Compound  Symmetry  Theory  Absorption coefficient at 589 nm from direct transitions [per μm]
LiBa$_3$RuO$_6$  R$\bar{3}$c, rhombohedral  ML-r2SCAN shifted to the HSE06 gap  0.0
ordered Ba$_{0.25}$Ca$_{0.75}$S$_3$  P321, trigonal  ML-r2SCAN shifted to the HSE06 gap+SOC  0.0
CaAcAgTe3  Cmcm  ML-r2SCAN+rVV10 shifted to the HSE06 gap  0.7
KMgPO4  Pnma  ML-r2SCAN shifted to the HSE06 gap  0.0